Cr$_4$MgCu$_2$S$_8$(10$\bar{1}$4) (R$\bar{3}$m) by ML-r2SCAN+D4 => IP 5.20 eV
Ac$_2$GeTe$_4$(100) (C2/m) by ML-r2SCAN+rVV10 => IP 5.21 eV